| crystal | space group | functional | states at Fermi level [per eV per atom] |
|---|---|---|---|
| Ba4MgAuZn2 | R-3m | ML-DFT-r2SCAN | 0.9 |